Surrogate-model predictions

We ran ML-r2SCAN+rVV10 on Fm-3m Al(111) grown on Pm-3m NbIr3(110) and found that its work of separation is 5.22 J/m².